| Compound | Space group | Case | Theory | Defect formation enthalpy ΔHf [eV] |
|---|---|---|---|---|
| TiSc3CN3 | #221 | V_N×, N-rich | ML-r²SCAN | 3.00 |
| Na3SbSe3 | #198 | V_Se×, Se-rich | ML-r²SCAN | 2.22 |